# Estimates from a network trained on simulations for materials that may not exist

With ML-DFT (r2SCAN), we obtain for TiGaC2 [P63/mmc] an Im(ε) at 633 nm of 11.8.
With ML-DFT (r2SCAN), we obtain for SrNi3Sn6Rh3 [R-3m] an Im(ε) at 633 nm of 16.6.
Calculations on ZnAu6Mn2 [P42/mnm, tetragonal] with ML-DFT (r2SCAN) yield an Im(ε) at 633 nm of 12.1.
Calculations on CoPt7Ca2P3 [I-4m2, tetragonal] with ML-DFT (r2SCAN) yield an Im(ε) at 633 nm of 21.4.
With ML-DFT (r2SCAN), we obtain for Ir3LaGe2 [Imma, orthorhombic] an Im(ε) at 633 nm of 20.0.
Calculations on Pd4Nb5As4 [I4/m, tetragonal] with ML-DFT (r2SCAN) yield an Im(ε) at 633 nm of 21.7.
With ML-DFT (r2SCAN), we obtain for Ru2CuMg8 [Immm, orthorhombic] an Im(ε) at 633 nm of 19.7.
With ML-DFT (r2SCAN), we obtain for Pd8Ge2As [C2/m, monoclinic] an Im(ε) at 633 nm of 18.7.
With ML-DFT (r2SCAN), we obtain for Au5Pt15Zn8Al12 [P4/mmm, tetragonal] an Im(ε) at 633 nm of 14.9.
Calculations on CuBi2 [C2/m, monoclinic] with ML-DFT (r2SCAN) yield an Im(ε) at 633 nm of 23.0.
With ML-DFT (r2SCAN), we obtain for ScAs2 [Pnma] an Im(ε) at 633 nm of 19.3.
With ML-DFT (r2SCAN), we obtain for Pt4Ca2Si5 [Fmmm, orthorhombic] an Im(ε) at 633 nm of 15.4.